Within ML-r2SCAN+rVV10 with HSE06 band edges, cubic TbAs (100) on top of cubic CdS (110) (remark: this method failed a lab check; 4f levels left out) is found to have an electron barrier height of 0.33 eV.
monoclinic TaSe$_3$ (10-1) on top of cubic CrN (100) was studied in ML-r2SCAN+rVV10 with HSE06 band edges (remark: this method failed a lab check), where its electron barrier height equals 0.84 eV.
tetragonal TaO$_2$ (110) on top of tetragonal Cu$_2$CdSnTe$_4$ (101) was studied in ML-r2SCAN+rVV10 with HSE06 band edges (remark: this method failed a lab check), where its electron barrier height equals 0.14 eV.
Within ML-r2SCAN+rVV10 with HSE06 band edges, cubic NbN (100) on top of hexagonal WS$_2$ (0001) (remark: this method failed a lab check) is found to have an electron barrier height of 0.32 eV.
Within ML-r2SCAN+rVV10 with HSE06 band edges, cubic Ni (100) on top of tetragonal Sr$_2$ZnN$_2$ (001) (remark: this method failed a lab check) is found to have an electron barrier height of 0.99 eV.
Within ML-r2SCAN+rVV10 with HSE06 band edges, P63/mcm Ti5Si3(10-10) on Fm-3m Mg2Si(111) (remark: this method failed a lab check) is found to have an electron barrier height of -0.10 eV.
monoclinic MoTe$_2$ (001) on top of orthorhombic Sb$_2$S$_3$ (100) was studied in ML-r2SCAN+rVV10 with HSE06 band edges (remark: this method failed a lab check), where its electron barrier height equals 0.80 eV.
Cmcm YGe3(010) on P-43m Cu3TaSe4(100) was studied in ML-r2SCAN+rVV10 with HSE06 band edges (remark: this method failed a lab check), where its electron barrier height equals 0.63 eV.
Within ML-r2SCAN+rVV10 with HSE06 band edges, tetragonal Ta$_2$B (001) on top of tetragonal CuInTe$_2$ (110), coincidence cell 2 (remark: this method failed a lab check) is found to have an electron barrier height of 0.16 eV.
Within ML-r2SCAN+rVV10 with HSE06 band edges, tetragonal In (001) on top of orthorhombic MgNb$_2$O$_6$ (010) (remark: this method failed a lab check) is found to have an electron barrier height of 0.81 eV.
Fm-3m TiN(100) on P212121 ZnO2H2(010) was studied in ML-r2SCAN+rVV10 with HSE06 band edges (remark: this method failed a lab check), where its electron barrier height equals 0.59 eV.
hexagonal AuSn (10-11) on top of tetragonal MnF$_2$ (101) was studied in ML-r2SCAN+rVV10 with HSE06 band edges (remark: this method failed a lab check), where its electron barrier height equals 2.36 eV.
Within ML-r2SCAN+rVV10 with HSE06 band edges, Fm-3m TaN(100) on Pm-3m RbAu(110) (remark: this method failed a lab check) is found to have an electron barrier height of -0.16 eV.
cubic ScPd$_3$ (110) on top of cubic Na$_2$Te (111) was studied in ML-r2SCAN+rVV10 with HSE06 band edges (remark: this method failed a lab check), where its electron barrier height equals 0.69 eV.
P6/mmm YB2(10-10) on P21/m PbTi3O7(001) was studied in ML-r2SCAN+rVV10 with HSE06 band edges (remark: this method failed a lab check), where its electron barrier height equals 0.59 eV.
hexagonal Be (10-10) on top of TiO$_2$ (100) [P4$_2$/mnm] was studied in ML-r2SCAN+rVV10 with HSE06 band edges (remark: this method failed a lab check), where its electron barrier height equals 0.49 eV.
Within ML-r2SCAN+rVV10 with HSE06 band edges, P63/mmc Ti3SiC2(0001) on I4/mcm KN3(001) (remark: this method failed a lab check) is found to have an electron barrier height of 2.62 eV.
cubic ScPd$_3$ (111) on top of rhombohedral RbLaO$_2$ (10-14) was studied in ML-r2SCAN+rVV10 with HSE06 band edges (remark: this method failed a lab check), where its electron barrier height equals 1.48 eV.
tetragonal Ta$_2$Si (112) on top of cubic CsAu (110) was studied in ML-r2SCAN+rVV10 with HSE06 band edges (remark: this method failed a lab check), where its electron barrier height equals -0.08 eV.
Within ML-r2SCAN+rVV10 with HSE06 band edges, hexagonal TaSi$_2$ (10-10) on top of orthorhombic AlInN$_2$ (100) [wurtzite (11-20)] (remark: this method failed a lab check) is found to have an electron barrier height of 0.37 eV.
Within ML-r2SCAN+rVV10 with HSE06 band edges, cubic Ta$_3$Al$_2$C (100) on top of cubic AlAs (110) (remark: this method failed a lab check) is found to have an electron barrier height of 0.85 eV.
Within ML-r2SCAN+rVV10 with HSE06 band edges, cubic CuAu$_3$ (100) on top of tetragonal Na$_2$HgO$_2$ (001) (remark: this method failed a lab check) is found to have an electron barrier height of 1.34 eV.
Within ML-r2SCAN+rVV10 with HSE06 band edges, P63/mmc PtSn(10-11) on Pca21 HfO2(110), fit 3 (remark: this method failed a lab check) is found to have an electron barrier height of 2.62 eV.
Within ML-r2SCAN+rVV10 with HSE06 band edges, trigonal HfTe$_2$ (0001) on top of trigonal La$_2$O$_3$ (0001) (remark: this method failed a lab check) is found to have an electron barrier height of 3.86 eV.
Within ML-r2SCAN+rVV10 with HSE06 band edges, P4/mmm TiAl(110) on I4/mmm Ba3In2O6(001) (remark: this method failed a lab check) is found to have an electron barrier height of -0.42 eV.
Within ML-r2SCAN+rVV10 with HSE06 band edges, Fm-3m Ca(111) on Pnma YScO3(001) (remark: this method failed a lab check) is found to have an electron barrier height of 1.95 eV.
P4/mmm TiAl(101) on Fm-3m CeO2(111) was studied in ML-r2SCAN+rVV10 with HSE06 band edges (remark: this method failed a lab check), where its electron barrier height equals 0.74 eV.
Within ML-r2SCAN+rVV10 with HSE06 band edges, orthorhombic SrRuO$_3$ (010) on top of rhombohedral Ba$_2$PCl (10-14) (remark: this method failed a lab check) is found to have an electron barrier height of 1.13 eV.
Within ML-r2SCAN+rVV10 with HSE06 band edges, hexagonal Ho (10-11) on top of cubic CaF$_2$ (111) (remark: this method failed a lab check; 4f levels left out) is found to have an electron barrier height of 1.69 eV.
hexagonal SrAg$_5$ (10-10) on top of rhombohedral BiFeO$_3$ (11-20) was studied in ML-r2SCAN+rVV10 with HSE06 band edges (remark: this method failed a lab check), where its electron barrier height equals 0.89 eV.
Fm-3m Pt(100) on Fm-3m NaH(100) was studied in ML-r2SCAN+rVV10 with HSE06 band edges (remark: this method failed a lab check), where its electron barrier height equals 1.09 eV.
Within ML-r2SCAN+rVV10 with HSE06 band edges, cubic ThGe (100) on top of hexagonal GaS (0001) (remark: this method failed a lab check) is found to have an electron barrier height of 0.25 eV.